Estimates for ideal, clean interfaces

ML-predicted r2SCAN+rVV10 gives P42/mnm Ti2N(110) on R-3m RbTmS2(0001) (remark: this method failed a lab check: work of separation) an ideal work of separation of 1.16 J m⁻².
ML-predicted r2SCAN+rVV10 gives α2-Ti<sub>3</sub>Al(0001) on a hexagonal Na<sub>3</sub>P(10-10) substrate (remark: this method failed a lab check: work of separation) an ideal work of separation of 1.34 J m⁻².
ML-predicted r2SCAN+rVV10 predicts that rhombohedral ZnPdF<sub>6</sub>(0001) on a rhombohedral InF<sub>3</sub>(0001) substrate has an ideal work of separation of 0.76 J m⁻².
ML-predicted r2SCAN+rVV10 predicts that orthorhombic Hf<sub>3</sub>AlN(001) on a hexagonal Mg(0001) substrate has an ideal work of separation of 2.3 J m⁻².
ML-predicted r2SCAN+rVV10 predicts that La(111) on La-ended La2SiO5(010) (X1 oxyorthosilicate structure) (remark: this method failed a lab check: a work of adhesion's change between two substrates) has an ideal work of separation of 1.27 J m⁻².
ML-predicted r2SCAN+rVV10 gives P6/mmm ScB2(10-11) on Cmcm FeAl6(100) an ideal work of separation of 2.76 J m⁻².
ML-predicted r2SCAN+rVV10 gives hexagonal La(0001) on an α-Pt<sub>2</sub>Si(112) substrate an ideal work of separation of 3.77 J m⁻².
ML-predicted r2SCAN+rVV10 predicts that cubic PdCu<sub>3</sub>(111) on a fcc Al(111) substrate has an ideal work of separation of 3.28 J m⁻².